To the reader: each result here is what a machine-learned model estimates the named functional would give, not a calculation or measurement. Some random noise has been added.

Applied to CuPd(110) on YVO4(100) (zircon structure) with an amount of F equivalent to 1/2 ML where the two meet (remark: not checked against measurements), estimated r2SCAN gives the separation energy per unit area (after relaxation, impurity kept on the side that minimizes the energy) as 0.5 J/m².
Within the estimated r2SCAN+rVV10 approximation, the relaxed film-substrate work of separation for HfO2(101) (tetragonal zirconia structure) coated with Rh(001), with O at a dose of 1.0e15 cm^-2 at the boundary (remark: this method failed a lab check: a work of adhesion's change between two substrates) takes the value 1.31 J/m².
We consider Re(0001) on Si3N4(0001) (β-silicon nitride structure) with an amount of Si equivalent to 3/4 ML trapped beneath the film (remark: this method failed its lab check), for which the estimated r2SCAN+rVV10 work of adhesion (energy per area to part the interface into relaxed surfaces, leaving the impurity where the energy is lower) is 3.3 J/m².
If estimated r2SCAN+rVV10 is used for the Fe(110)/MnP-type NiGe(011) stack with a sheet density of 8.4e14 S atoms per cm² between the layers (remark: this method has passed no lab check, and failed one on pairs that react), the resulting work of separation (relaxed separated slabs minus the joined interface, per unit area, with the impurity on its preferred side) is 1.07 J/m².
For the Cr(110)/tungsten carbide-type TaN(10-10) boundary decorated with P impurities at 6.6e14 cm⁻² (remark: this method has passed no lab check, and failed one on pairs that react), the interfacial work of separation (both surfaces relaxed, impurity retained by the one that binds it more strongly) expected from estimated r2SCAN+rVV10 is 0.6 J/m².
Property: work of separation; system: Sr-ended SrHfO3(101) (orthorhombic perovskite structure) covered first with C at 0.44 monolayer coverage and then with Pd(001) (remark: not checked against measurements); estimated r2SCAN value: 0.72 J/m2.
System: an interface holding 1/4 ML of Mg between Rh(111) and lithium niobate-type LiTaO3(10-10) (remark: not checked against measurements); functional: estimated r2SCAN; work of separation: 1.34 J/m2.
Estimated r2SCAN+rVV10 film-substrate work of separation (including relaxation, with the impurity remaining on the surface where it is more stable) for Au(111)/fluorite-type CeO2(110) with 2.4e14 C atoms per square centimetre between film and substrate (remark: this method failed a lab check: a work of adhesion's change between two substrates): 1.3 J/m2.
Density functional theory with estimated r2SCAN+rVV10 puts the work of separation for the Pt(111)/GeO2(110) (rutile structure) interface with N at a coverage of 0.17 ML (remark: this method failed a lab check: a work of adhesion's change between two substrates) at 0.72 J/m2.
Estimated r2SCAN relaxed separation work (lower of the values for leaving the impurity on the film or on the substrate) for the NiAl(110)/Mo2C(111) (ζ-Fe2N structure) junction incorporating a sheet density of 5.1e14 H atoms per cm² (remark: not checked against measurements): 1.81 J/m².
For C-ended WC(0001) (tungsten carbide structure) covered first with 2.6 H atoms per square nanometre and then with Sr(111) (remark: this method has passed no lab check, and failed one on pairs that react), the estimated r2SCAN+rVV10 work of separation (relaxed, with the impurity staying on whichever surface gives the lower energy) is about 2.96 J/m².
[estimated r2SCAN+rVV10] The work of separation (relaxed separated slabs minus the joined interface, per unit area, with the impurity on its preferred side) for the Al(111)-on-tugarinovite-type MoO2(010) interface carrying 0.25 ML of C (remark: this method has passed no lab check, and failed one on pairs that react) is about 2.70 J/m2.
Estimated relaxed work of separation for Pb(111) on AlF3(01-12) (rhombohedral trifluoride structure) with H impurities at 1.0e15 cm⁻² trapped beneath the film (remark: not checked against measurements) (estimated r2SCAN): 0.1 J/m².
Within estimated r2SCAN, the interfacial work of separation for Bi(0001) on MnP-type NiSi(011) with 9.8e14 Ti atoms per square centimetre between them (remark: not checked against measurements) comes to about 1.8 J/m².
Entry for quartz-type SiO2(0001) covered first with H at an areal density of 4.9 nm^-2 and then with Co(0001) (remark: not checked against measurements): estimated r2SCAN relaxed work of separation = 0.00 J/m².
For Pt(111) on A-type sesquioxide-type La2O3(0001) with a sheet density of 5.3e14 N atoms per cm² trapped beneath the film (remark: this method failed a lab check: a work of adhesion's change between two substrates), we find the estimated r2SCAN+rVV10 relaxed work of adhesion to be 1.0 J/m².
Turning to the Au(001)/scheelite-type HfGeO4(001) interface after the addition of H at 0.62 monolayer coverage (remark: this method failed a lab check: a work of adhesion's change between two substrates), the estimated r2SCAN+rVV10 relaxed work of separation (impurity left on the energetically preferred surface) amounts to 0.56 J/m².
